Estimated by a model fitted to DFT

ML-estimated HSE06 gives a complex of a C_N substitution and In at an Al site in wurtzite AlN a binding energy (attraction positive) for C_N(+4) + In_Al(0) → C_N–In_Al(+4) of 0.81 eV.